Estimates, from a fitted model

Columns: ML-estimated thermal conductivity [W/mK]; ML-estimated formation enthalpy [eV/atom]; ML-estimated Debye θ [kelvins]; ML-estimated shear modulus [GPa]; ML-estimated bulk modulus [GPa]
ZnSnP₁.₈As₀.₂: 4.26 -0.30 348 39.3 70
BeEr2Se4: 1.79 -1.74 229 27.8 64
Tm₃Al₅O₁₂: 8.9 -3.68 636 112 190
KF₀.₉Cl₀.₁: 3.93 -2.87 312 14.9 29.2
ZnSnP₁.₂As₀.₈ (I-42d, #122): 3.64 -0.29 321 37.3 67
Lu₂TeO₂: 4.02 -3.15 261 44.2 93
Mg₂Ge₀.₅₆Si₀.₄₄ (Fm-3m, #225): 3.93 -0.31 514 47.5 54
Mg6Al5Bi3Te18: 0.65 -0.66 184 15.8 30.8
ZnSnPSb: 2.96 -0.20 279 30.1 61
YSbSe₂O: 1.65 -1.73 221 27.2 60
CeCuSbO: 2.13 -1.85 255 35.5 89
Sc₂ZnTe₃.₇S₀.₃: 1.32 -1.21 213 22.1 43.3
SCl₄: 1.33 -0.30 151 4.17 7.4
BaHCl₃: 0.97 -2.14 188 9.0 22.5
MgCaGeO₄: 3.68 -2.81 525 49.9 97
Yb2Gd2Er2Ge6O21: 3.29 -2.90 415 56 140
Ca₄Ga₂O₇: 3.73 -2.92 465 49.1 106
YbGa₂Sb₂: 2.89 -0.54 217 27.0 54
KTaS3: 1.25 -1.27 222 18.4 34.2
AgScS2: 1.37 -1.43 264 26.6 69
ZnSnP₁.₁₉As₀.₈₁: 3.28 -0.28 319 37.0 68
CeHS: 3.03 -1.73 351 48.5 76
MoSb₂S₆: 2.00 -0.40 223 18.1 28.9
ZnP: 3.11 -0.30 380 49.2 80
NaIn₂ReO₆: 2.91 -1.82 408 60 144
LiY0.84Lu0.16F4: 4.64 -4.06 413 35.3 82
V₂PdS₆: 12.6 -0.75 286 24.8 47.0
MnSb2PbS5: 0.77 -0.49 205 18.9 34.1
InAsH₅NO₅: 1.66 -1.09 330 16.6 35.6
BaCaO3: 1.96 -2.61 367 42.9 83
Tl0.97K0.03AgSe: 0.246 -0.27 130 12.5 39.4
ZnO₀.₉₆S₀.₀₄: 19.2 -1.80 422 43.7 137